Learned estimates of DFT results

[ML-DFT (r2SCAN)] tetragonal La₂YAu₄Al₃ (P4̄m2, No. 115): elastic stiffness constant C33 = 123 GPa
[ML-DFT (r2SCAN)] triclinic Zr₃Pa₃Ta₃TiRh₈ (P1, No. 1): density = 12 g/cm³
[ML-r²SCAN+rVV10] hexagonal Sr₈AlZn₂Cu₄Rh (P6̄m2, No. 187): absorptive part of the interband relative permittivity at 0.75 eV = 41
[ML-DFT (r2SCAN)] orthorhombic K₄ScZn₂NO₄ (Pmc2₁, No. 26): intensity of the strongest infrared line = 1106 km/mol
[ML-DFT (r2SCAN)] triclinic MnNb₃S₆ (P1̄, No. 2): DOS(EF) = 0.29 per eV per atom
[ML-DFT (r2SCAN)] tetragonal TiMnRuGe (I4̄m2, No. 119): visible light transmittance of a 10 nm film = 17 %
[ML-DFT (r2SCAN)] orthorhombic RuCu₅Zn₆ (P222₁, No. 17): min. plasma freq. = 3.8 eV
[ML-r²SCAN+rVV10] Sr5CrN5 (C2/m): maximum phonon gap = 201 cm⁻¹